ML estimates for known or invented materials (not simulated directly):

a-As–Te–Se (14 at.% As, 24 at.% Te and 62 at.% Se) was studied in ML-r2SCAN+rVV10 (remark: a learned potential made the glass), where its formation energy equals 0.07 eV/atom. Ba4In4Cu4S3O9 [Cc] was studied in ML-HSE06, where its predicted band gap equals 1.92 eV. Within ML-r2SCAN+rVV10, a film of ZrTe(10-11) [P-6m2] on B6P(0001) [R-3m] (remark: this method failed a lab check) is found to have a work of separation of 3.09 J/m². A missing oxygen atom (VO) in SrPbMo2O8 [I-4m2] (optimal growth conditions for forming the defect) was studied in ML-r2SCAN with HSE06 band edges (remark: further charges may be stable), where its formation energy with Fermi level in mid gap equals 1.22 eV. Within ML-r²SCAN, Bi in dilute solid solution in 3C-Ag is found to have a heat of solution from its element of 0.58 eV. Within ML-r²SCAN, CsNaSi27Sb3P3 [C2221] is found to have an electronic permittivity by r2SCAN of 10.7. Within ML-HSE06, Ca3UNp2Sn6 [P4/nmm] is found to have a predicted band gap of 0.00 eV. Within ML-r2SCAN+rVV10 with HSE06 band edges, a Ti(0001) [P6_3/mmc]/AgScO2(01-12) [R-3m] stack (remark: this method failed a lab check) is found to have an electron barrier of 0.87 eV. Within ML-r²SCAN, MgGa2N2 [R-3m] is found to have a predicted band gap of 1.77 eV. Within ML-r2SCAN+rVV10, YCuMgSe3 [Pnnm] (T/K = 300) is found to have an isotopically pure lattice thermal conductivity of 1.61 W/(m K). Within ML-r2SCAN+rVV10, Sb2OS2 [Cmc2_1] is found to have an electron effective mass of 0.36 m_e. Within ML-PBEsol, Zr24Ir8N7O [Cmcm] is found to have a resistivity at 300 K of 107 μΩ cm.